{"formula": "Hf2GeO6", "sg": "C2/c", "xc": "ML-r²SCAN", "estimated Eg [eV]": 4.84}
{"formula": "VPt3 in contact with InGaAs2(001)", "xc": "ML-r²SCAN", "interfacial energy per unit area (γ_int) [J m⁻²]": 0.62}
{"formula": "Mn2CrRh9", "sg": "P4/mmm", "xc": "ML-r²SCAN", "intraband plasma frequency [eV]": 4.54}
{"formula": "Fe3LaN4", "sg": "P1", "xc": "ML-PBEsol", "estimated Eg [eV]": 0.00}
{"formula": "Hf(10-10)/monolayer WSSe (S side down) contact", "xc": "ML-r2SCAN+rVV10", "unrelaxed W_sep [J m⁻²]": 3.25}
{"formula": "AlRh4Ga6", "sg": "I-42m", "case": "(110) surface plane", "xc": "ML-r²SCAN", "surface energy σ [J m⁻²]": 1.34}
{"formula": "Y2Sc5Al4Cu7Pd2", "sg": "Amm2", "xc": "ML-r²SCAN", "estimated Eg [eV]": 0.00}
{"formula": "FeRuPt6", "sg": "C2/m", "case": "(112) surface", "xc": "ML-r²SCAN", "r²SCAN ΔE_ads(F) [eV]": -0.18}
{"formula": "Cs4KSnP3", "sg": "P2_1/c", "xc": "ML-r2SCAN+rVV10", "bulk elastic modulus [GPa]": 18.6}
{"formula": "non-crystalline silicon aluminum strontium oxynitride (Si0.83Al0.09Sr0.08O1.411N0.31)", "xc": "ML-r²SCAN", "remark": "a learned potential made the glass", "εs": 5.76}
{"formula": "non-crystalline hafnium gallium lanthanum oxynitride (Hf0.85Ga0.12La0.03O1.306N0.412)", "xc": "ML-r2SCAN+rVV10", "remark": "a learned potential made the glass", "modulus of elasticity in tension [GPa]": 151}
{"formula": "AgAl31O48", "sg": "Cm", "case": "(111) surface plane, from the bulk band edges", "xc": "ML-HSE06", "ionization potential (IP) [eV]": 7.55}